Output of a DFT surrogate for materials that may not exist (not calculations).

With ML-r2SCAN+rVV10, we obtain for Mo3GaTl2TaPa2O21 in Cm, no. 8 an enthalpy of formation of -2.4 eV/atom.

With ML-DFT-r2SCAN, we obtain for amorphous Hf29.4Al4.3Zr2.2O53.2N10.9 (remark: a learned potential made the glass) a low-frequency dielectric constant of 20.